| Crystal | Symmetry | Theory | Result |
|---|---|---|---|
| Ba3Zn2In2Ge4 | P-3m1 | ML-r2SCAN meta-GGA | Poisson's ratio ν 0.220 |
| Ag3NdSb2 | P-3m1, No. 164 | ML-r2SCAN meta-GGA | density of states at the Fermi energy including spin-orbit interaction 0.103 per eV per atom |
| MoPd4Pt2Ta4W5 | P4/mmm, No. 123 | ML-r2SCAN meta-GGA | R(550 nm) 58.5 % |
| MgSnZn2 | I4/mmm | ML-r2SCAN meta-GGA | ε″ (interband, 0.75 eV) 54 |